Machine-learning estimates, not calculations

[estimated r²SCAN+rVV10] cubic Fe(111) deposited on monoclinic Ni3Sn4(001): work of separation = 3.12 J/m^2